KCa₄P₂Br₃ in R3̄m, rhombohedral was studied in ML-r2SCAN meta-GGA, where its estimated band gap equals 2.01 eV.
Within ML-r2SCAN meta-GGA, the (101) surface plane of Fe₂MoO₆ in P4₂/mnm, tetragonal is found to have a surface energy of 0.81 J/m2.
Within ML-r2SCAN+rVV10, Sr₂TiO₄(001) on a MgS(100) substrate (remark: this method failed a lab check) is found to have a work of separation of 0.92 J/m².
Within ML-BEEF-vdW, on RPBE's structures, the (-212) surface of Ge3MoSe6 in P-1 is found to have an adsorption energy of O by BEEF-vdW of 0.99 eV.
Within ML-HSE06 + spin-orbit coupling, Zn₀.₀₆₂₅Cd₀.₉₃₇₅S₀.₇₅Se₀.₂₅/InP on a (001) AlAs₀.₅Sb₀.₅ substrate (remark: this method failed a lab check) is found to have an electron barrier from the first layer into the second of 0.21 eV.
Y₂ZrRuCu in P4/mmm, tetragonal was studied in ML-r2SCAN meta-GGA, where its shear modulus equals 35.1 GPa.
Within ML-r2SCAN+U and HSE06, BaCaNiF₆ in P3̄1c, trigonal is found to have an electronic permittivity of 2.08.
Rb₈AuIn₁₁ in R3̄c, rhombohedral was studied in ML-DFT (PBEsol), where its estimated band gap equals 0.20 eV.
Within ML-r2SCAN+rVV10, a neutral lithium vacancy (V_Li) in LiH(SeH) in P2₁, monoclinic (lithium-rich environment) is found to have a formation energy of 3.07 eV.
Within ML-r2SCAN meta-GGA, KTcF₆ in R3̄m, rhombohedral is found to have a hole mass of 14.2 m_e.
CuPd(110) on Y2Si2O7(110) (thortveitite structure) was studied in ML-r2SCAN+rVV10 with HSE06 band edges, where its electron barrier equals 2.90 eV.
Within ML-r2SCAN meta-GGA, the (21-30) surface of PtAg in P63/mmc is found to have a surface energy of 1.43 J/m2.
Within ML-r2SCAN meta-GGA, Zr₅W₄Cr in P4/mmm, tetragonal is found to have a shear modulus of 41.2 GPa.
the Ru(0001)/FeB-type HfSi(210) interface was studied in ML-r2SCAN+rVV10 (remark: this method failed a lab check), where its work of separation equals 4.37 J/m².
Pt₃Ga₇ in I4/m, tetragonal was studied in ML-r2SCAN meta-GGA, where its mean linear thermal expansion at 300 K equals 12.9 ppm/K.
Within ML-r2SCAN with HSE06 band edges, NbAl3 on H-terminated diamond(110) (remark: this method failed a lab check) is found to have an electron barrier of 4.91 eV.